Estimates, from a fitted model

Table. ML-estimated E_g [eV].
SrBe2Sn4P6 is 1.15
Y0.42Yb0.58PO4 is 4.46
Ge2AgSe4InS2 is 1.96
Cs2ZnF4 is 7.54
Sn0.4Ca0.6Se is 1.43
Ge0.99Pb0.01S2 is 3.43
Cd3FeSn3As6P is 0.51
Tl6Se0.15S0.85I4 (#128) is 1.88